None of the values below was calculated or measured; each is a machine-learned estimate of what the named method would yield. Some random noise has been added.

Our ML-HSE06 estimate of the E_bind (positive = bound) for neutral defects for the complex formed by Si substituting for Se and Na in an interstitial position (Si_Se–Na_i) in zincblende zinc selenide is 2.3 eV.
With exchange and correlation described by ML-HSE06, the total binding energy (neutral cluster relative to all its separate neutral parts, positive if bound) for a vacant site bordered by four Sb in substitutional positions in diamond cubic silicon (Fd-3m) is 6.18 eV.
For the association energy (neutral pair from neutral constituents, positive means attraction) of Bi on Si's site next to interstitial C in diamond cubic Si (Fd-3m), ML-HSE06 yields 0.93 eV.
In the ML-HSE06 description of a defect pair of a La substitutional and an Y substitutional in diamond-cubic Ge (Fd-3m), the binding energy (positive if they attract) (between neutral defects) is 1.92 eV.
This section concerns Hfᵢ–Br_{Ge} in zinc-blende SiGe (ordered arrangement of the alloy atoms), whose binding energy for neutral defects (positive means attraction) in ML-HSE06 is 2.4 eV.
Applied to F on O's site next to P on Y's site in cubic Y2O3 (Ia-3), ML-HSE06 gives the binding energy (positive if they attract) (between neutral defects) as about 1.4 eV.
What does ML-HSE06 give for the binding energy Eb (energy released on pairing) for neutral defects of the Nb_Ge–Ti_Ge complex in α-germanium? about 0.3 eV.
As for an interface between Pb and SiGe(001) containing Cu at an interstitial site (remark: an idealized interface), the solute segregation energy (energy with the dopant at its preferred interface site less that with it in the semiconductor) with ML-r²SCAN comes out at -1.2 eV.
This section concerns the complex formed when interstitial N joins a vacancy whose nearest neighbours include three Al in diamond cubic Si (Fd-3m), whose sequential binding energy (energy with which the preformed neutral cluster holds one further neutral interstitial) in ML-HSE06 is about 5.0 eV.
